Neural-network predictions for known or invented materials.

CaIn4P5 [I-4, #82]
functional: ML-r²SCAN+rVV10
formation enthalpy: -0.36 eV atom⁻¹

Ti3CrCo2 [P-3m1]
functional: ML-r2SCAN
formation enthalpy: -0.22 eV atom⁻¹

a-TaTeOx (Ta:Te = 75:25)
functional: ML-r²SCAN with HSE06's shift
remark: a learned potential made the glass; this method failed a lab check
predicted band gap energy by the Tauc method: 4.27 eV

La5Co9CuSi14Ni3 [Imm2]
functional: ML-r2SCAN
Drude plasma energy ħΩ_p: 2.68 eV

HfS3 [P2_1/m, #11], N substitutional on S
functional: ML-DD-RSH-CAM
remark: further charges may be stable
ε(-1/0) − Ev: 1.45 eV

SrTiO3(100) covered by WO3(001), fit 3
functional: ML-r²SCAN+rVV10 with HSE06 band edges
valence band discontinuity ΔEv (positive if higher in the film): -1.38 eV

amorphous Hf67Al22Se11 oxide
functional: ML-r2SCAN
remark: a learned potential made the glass
static dielectric constant: 16.1

KTaO3/Ba0.5Pb0.5TiO3 on KTa0.75Sb0.25O3(001)
functional: an ML model of a dielectric-dependent hybrid + spin-orbit coupling
remark: this method failed a lab check
valence band discontinuity ΔEv (positive if higher in the first layer): -0.94 eV

KMg4ScSe6 [R-3m, #166], temperature: 300
functional: ML-r2SCAN
r2SCAN-BTE orientationally averaged lattice thermal conductivity at 300 K in the isotopically pure limit: 7.0 W/(m K)

crystalline MoTiN2 on amorphous HfO2
functional: ML-r2SCAN
remark: a learned potential made the glass; this method failed a lab check
effective work function: 3.83 eV

Mo(110)/1L Sb2Te3
functional: ML-r²SCAN+rVV10
work per unit area to rigidly separate the interface: 2.92 J/m^2

Ag2Br6Tc [R-3, #148]
functional: ML-r²SCAN+rVV10
effective mass of electrons: 2.56 m_0

HgCdTe2(100) [zincblende (110)] covered by CuBr(100)
functional: ML-r²SCAN+rVV10 with HSE06 band edges
valence band discontinuity ΔEv (positive if higher in the film): -0.16 eV

a-B–Te–S (12 at.% B, 57 at.% Te and 31 at.% S)
functional: ML-r²SCAN+rVV10
remark: a learned potential made the glass
ρ: 4.50 g/cm3

Tl3Sr2USe6 [C2/m]
functional: ML-r²SCAN+rVV10
effective mass of electrons: 6.9 m_0

Cl4MgO2U [C2/m, #12], N substitutional on O
functional: ML-HSE06
remark: further charges may be stable
ε(0/+1) − Ev: 0.95 eV